Estimates for ideal, clean interfaces

| Formula | Method | Remark | Interfacial work of separation [J/m2] |
|---|---|---|---|
| C2/m NbTe2(10-1) on Pnma Ni2Ge(100) | ML-predicted r2SCAN+rVV10 | - | 1.15 |
| Fd-3m LuIr2(100) on Im-3m V(110) | ML-predicted r2SCAN+rVV10 | - | 4.91 |
| TaO2(100) on Mo3Ge(110) | ML-predicted r2SCAN+rVV10 | - | 2.46 |
| I-42d CuAlTe2(001) on R-3m LiRhO2(10-14) | ML-predicted r2SCAN+rVV10 | - | 0.66 |
| Cu3Au(111) bonded to Si-terminated Mo3Si(110) | ML-predicted r2SCAN+rVV10 | this method has passed no lab check, and failed one on pairs that react | 2.81 |
| R-3m BaTiF6(11-20) on Fm-3m NaI(100) | ML-predicted r2SCAN+rVV10 | - | 0.22 |
| YGe3(010) on ZnSiAs2(110) | ML-predicted r2SCAN+rVV10 | this method failed a lab check: work of separation | 1.71 |
| Zr(0001) on CaF2(111) | ML-predicted r2SCAN+rVV10 | this method failed a lab check: work of separation | 0.67 |
| PtCoO2(0001) on Ca3V2O8(201) | ML-predicted r2SCAN+rVV10 | this method failed a lab check: work of separation | 2.16 |
| FeCo(110) on Ni3Ge(100) | ML-predicted r2SCAN+rVV10 | - | 4.61 |
| P63/mmc Tc(10-10) on Pnma YF3(010) | ML-predicted r2SCAN+rVV10 | this method failed a lab check: work of separation | 0.62 |
| NiSi3P4(102) on Y2Ti2O7(110) | ML-predicted r2SCAN+rVV10 | - | 1.16 |
| P21/m HfTe3(001) on P63/mmc Ta2AlC(0001) | ML-predicted r2SCAN+rVV10 | - | 2.14 |
| ThN(111) on NdHg(100) | ML-predicted r2SCAN+rVV10 | - | 2.55 |
| CoGa(111) on Hf2Si(211) | ML-predicted r2SCAN+rVV10 | - | 4.45 |
| α-W(110) on KHoS2(10-14) | ML-predicted r2SCAN+rVV10 | this method failed a lab check: work of separation | 1.61 |